Estimated by a model fitted to DFT

α-Al2O3 (R-3c), Ag on Al's site next to a vacancy of O by ML-HSE06 (remark: shallow levels aren't counted) -> (2+/1+) double donor level above the valence band 0.47 eV